Surrogate-model predictions

At the estimated r²SCAN level, Co migration by the interstitial mechanism in Y2O3 (Ia-3) (bixbyite, charge 0) shows a migration barrier of 0.76 eV.
At the estimated r²SCAN level, selenium-vacancy-assisted migration of selenium-site arsenic in zinc(II) selenide (F-43m, No. 216) (zinc-blende, q=+1) shows a migration barrier of 1.62 eV.
At the surrogate r²SCAN level, manganese hopping between interstitial positions in aluminium oxide (C2/m, No. 12) (θ-phase, q=+3) shows a migration barrier of 0.95 eV.
According to surrogate r²SCAN, helium hopping between interstitial positions in gold (Fm-3m, No. 225) (fcc) has a migration barrier of 0.17 eV.